Machine-learning estimates, not calculations

estimated HSE06 predicts that vacancy-assisted diffusion of substitutional chlorine on silicon sites in 3C-SiC (net charge 0) has a migration barrier of 5.26 eV.
ML-predicted HSE06 gives As on O's site next to Sn on Hf's site in monoclinic HfO2 (space group P21/c) a complex binding energy ((As<sub>O</sub>–Sn<sub>Hf</sub>) (q = +7) from As<sub>O</sub> (q = +7) + Sn<sub>Hf</sub> (q = 0), energy cost of separating the pair) of 0.11 eV.
ML-estimated HSE06 predicts that an yttrium-for-gallium substitution adjacent to a gallium vacancy in wurtzite GaN has a complex binding energy ((Y<sub>Ga</sub>–V<sub>Ga</sub>) (q = 0) from Y<sub>Ga</sub> (q = 0) + V<sub>Ga</sub> (q = 0), energy cost of separating the pair) of 0.57 eV.
ML-estimated HSE06 gives a carbon-for-oxygen substitution adjacent to manganese at an interstitial site in monoclinic ZrO<sub>2</sub> (space group P2<sub>1</sub>/c) a complex binding energy (neutral defects, energy cost of separating the pair) of 2.54 eV.